Estimates for ideal, clean interfaces

When the Pm-3m LuMg (111)/Pmmn Cu3Sn (100) interface is calculated with estimated r2SCAN+rVV10, the work of separation is 2.49 J/m². When the P4_2/mnm RuO2 (100)/F-43m TaRuSb (110) interface is calculated with estimated r2SCAN+rVV10 (remark: this method failed a lab check: work of separation), the work of separation is 3.41 J/m². When the P4/nmm CuMnAs (100)/Pm-3m TbHg (110) interface is calculated with estimated r2SCAN+rVV10, the work of separation is 2.28 J/m². We ran estimated r2SCAN+rVV10 on the P-6m2 TaN (10-11)/P6_3/mmc Li3As (0001) interface (remark: this method failed a lab check: work of separation) and found that its work of separation is 1.97 J/m². We ran estimated r2SCAN+rVV10 on RuAl(110) on LiCl(001) (rock salt structure) (remark: this method failed a lab check: a work of adhesion's change between two substrates) and found that its work of separation is 0.47 J/m². When the Fd-3m LaRu2 (110)/R-3m Ba3Nb2O8 (0001) interface is calculated with estimated r2SCAN+rVV10 (remark: this method failed a lab check: work of separation), the work of separation is 0.92 J/m². We ran estimated r2SCAN+rVV10 on the Cmc2_1 MoP2 (010)/Imm2 SrSi6N8 (010) interface (remark: this method failed a lab check: work of separation) and found that its work of separation is 1.2 J/m². We ran estimated r2SCAN+rVV10 on the Pm-3m ScPt3 (100)/Fm-3m Al (110) interface and found that its work of separation is 4.34 J/m². We ran estimated r2SCAN+rVV10 on R-3m PdCoO2(01-12) on Pm-3m LaZn(110) and found that its work of separation is 2.95 J/m². When the Im-3m Ta (110)/P4_2/n Hf3Ge (100) interface is calculated with estimated r2SCAN+rVV10, the work of separation is 3.9 J/m². We ran estimated r2SCAN+rVV10 on the Cmcm LaRh (010)/Pbca ZnSb (100) interface (remark: this method failed a lab check: work of separation) and found that its work of separation is 1.56 J/m². We ran estimated r2SCAN+rVV10 on the Im-3m K (100)/P2_1/c NdS2 (100) interface (remark: this method failed a lab check: work of separation) and found that its work of separation is 0.67 J/m². When the P6_3/mmc Ti2InN (0001)/Pmmn Cu3Sn (100) interface is calculated with estimated r2SCAN+rVV10, the work of separation is 3.68 J/m². When the Fd-3m Gd2Ti2O7 (110)/Fm-3m Li2Se (110) interface is calculated with estimated r2SCAN+rVV10, the work of separation is 0.8 J/m². We ran estimated r2SCAN+rVV10 on Pm-3m PrCd(110) on P-3m1 Co2AlSi2(01-11) and found that its work of separation is 2.56 J/m². We ran estimated r2SCAN+rVV10 on the R-3m NaInSe2 (10-14)/P-62m SrAs (10-10) interface and found that its work of separation is 0.95 J/m². When the Fm-3m Pb (100)/Fm-3m TbAs (100) interface is calculated with estimated r2SCAN+rVV10, the work of separation is 0.8 J/m². When the Pm-3m ScRh3 (111)/R-3m Bi2Se3 (0001) interface is calculated with estimated r2SCAN+rVV10 (remark: this method failed a lab check: work of separation), the work of separation is 1.6 J/m². When Fm-3m ScSe(100) on Pm-3m LuMg(100) is calculated with estimated r2SCAN+rVV10, the work of separation is 1.95 J/m². We ran estimated r2SCAN+rVV10 on Pm-3m PdCu3(110) on P4/mbm Hf3Si2(110) and found that its work of separation is 4.42 J/m². We ran estimated r2SCAN+rVV10 on Cmcm Ca3VN3(010) on R-3 ZnSnF6(01-12) and found that its work of separation is 1.15 J/m². We ran estimated r2SCAN+rVV10 on the Fm-3m CaSe (100)/P-3m1 MgBe2N2 (10-11) interface and found that its work of separation is 0.42 J/m². When Ni(001) on ZrSi(111) (FeB structure) is calculated with estimated r2SCAN+rVV10 (remark: this method has passed no lab check, and failed one on pairs that react), the work of separation is 4.13 J/m². When the Pnma ZrPtGe (001)/P6_3/mmc Ru (10-10) interface is calculated with estimated r2SCAN+rVV10, the work of separation is 4.13 J/m².